Machine-learning estimates, not calculations

## monoclinic HfO2 (P21/c), one B atom in place of a host Hf atom next to Ca at a site normally held by Hf
surrogate HSE06 results
remark: shallow levels aren't counted
transition level above valence band (0/-1): 0.93 eV

## 4H-SiC, S substituting for Si as a nearest neighbour of interstitial H
surrogate HSE06 results
remark: shallow levels aren't counted
thermodynamic charge transition level (+1/0) from the valence band: 2.52 eV